# Properties predicted by machine learning for possibly hypothetical materials

* VAg2FrS4 [Ama2, orthorhombic], nitrogen replacing sulfur (N_S): ML-DD-RSH-CAM (remark: further charges may be stable) transition level above valence band (0/-1) 1.05 eV
* SrTe [Fm-3m, cubic], sodium replacing strontium (Na_Sr): ML-HSE06 (remark: further charges may be stable) transition level above valence band (0/-1) 0.12 eV
* Mo3Al2O12 [Pbcn, orthorhombic], interstitial hydrogen atom (H_i): ML-DD-RSH-CAM (remark: further charges may be stable) transition level above valence band (0/-1) 6.76 eV
* Bi2AsS2 [C2/m, monoclinic], nitrogen replacing sulfur (N_S): ML-HSE06 (remark: further charges may be stable) transition level above valence band (0/-1) 0.00 eV
* ordered SrZr0.25Ti0.75O3 [Pmmm, orthorhombic], magnesium replacing titanium (Mg_Ti): ML-r2SCAN with HSE06 band edges (remark: further charges may be stable) transition level above valence band (0/-1) 0.49 eV
* LaLuO3 [Pnma], Zr on Lu's site: ML-r2SCAN with HSE06 band edges (remark: further charges may be stable) transition level above valence band (0/-1) 5.39 eV
* Ca2Mg2GeSi [P4mm], interstitial H: ML-r2SCAN with HSE06 band edges (remark: further charges may be stable) transition level above valence band (0/-1) 0.19 eV
* Ga2TeSe2 [I41md, tetragonal], vacant tellurium site (Va_Te): ML-r2SCAN+rVV10 with HSE06 band edges (remark: further charges may be stable) transition level above valence band (0/-1) 1.50 eV
* ordered AgIn0.5Al0.5Te2 [I-4, tetragonal], nitrogen replacing tellurium (N_Te): ML-r2SCAN+rVV10 with HSE06 band edges (remark: further charges may be stable) transition level above valence band (0/-1) 0.03 eV
* Mg4Se3S [Pmn21], P on S's site: ML-DD-RSH-CAM (remark: further charges may be stable) transition level above valence band (0/-1) 2.18 eV
* Ga2S3 [Cc, monoclinic], sulfur-on-gallium antisite (S_Ga): ML-DD-RSH-CAM (remark: further charges may be stable) transition level above valence band (0/-1) 1.21 eV
* CdBe3Se4 [Pmn21], Cd on Se's site: ML-r2SCAN+rVV10 with HSE06 band edges (remark: further charges may be stable) transition level above valence band (0/-1) 2.72 eV